1. CoO6Sr3 [Cmc21, no. 36]: ML-HSE06 refractive index 2.19
2. FeLi4Na3NiO9Ru [C2, no. 5]: ML-HSE06 refractive index 2.17
3. Ce2F15HfRa3 [C2/c, no. 15]: ML-r2SCAN+U and HSE06 refractive index 1.68
4. K2Nb3O11Sb [C2, no. 5]: ML-r2SCAN, of the electrons alone, at long wavelengths refractive index 2.09
5. GeLi3S5SnTl3 [Pmc21, no. 26]: ML-HSE06 refractive index 2.72
6. SnThCuTe2Se [P-1]: ML-r2SCAN and r2SCAN+rVV10 refractive index 3.67
7. NaSrMgFeSi4O12 [C2]: ML-HSE06, on the structure from r2SCAN+U, of the electrons alone, at long wavelengths refractive index 1.71
8. AlBa2BiTe5 [Cmc21, no. 36]: ML-HSE06 refractive index 2.90
9. MgSrGaNbO6 [F-43m]: ML-PBE0, of the electrons alone, at long wavelengths refractive index 2.02
10. AsNa2O12PW2 [I-4, no. 82]: ML-HSE06 refractive index 1.83
11. AgInMg2Te4 [I-42m, no. 121]: ML-r2SCAN and r2SCAN+rVV10 refractive index 2.58
12. B8Be2O27Sr4Y6 [R32, no. 155]: ML-r2SCAN, of the electrons alone, at long wavelengths refractive index 1.74
13. CO4Zr [I-42m, no. 121]: ML-r2SCAN, of the electrons alone, at long wavelengths refractive index 2.00
14. Bi2O6Ra3 [P-1, no. 2]: ML-HSE06 refractive index 1.96
15. BO3TlZn [P-1, no. 2]: ML-HSE06, on the structure from r2SCAN, of the electrons alone, at long wavelengths refractive index 1.90
16. Br10Cs2Hg3I2Se2 [I213, no. 199]: ML-r2SCAN and r2SCAN+rVV10 refractive index 2.13